# Properties predicted by machine learning for possibly hypothetical materials

Task: estimate the ML-r2SCAN shifted to the HSE06 gap result for GdTiTaO6 (space group P42nm).
Answer: RI at 589 nm (polarization ⊥ c) 2.25

Task: estimate the ML-r2SCAN+U result for the (10-11) surface of SrFe4O7 (space group P63/m) (from the bulk band edges).
Answer: electron affinity (EA) 3.19 eV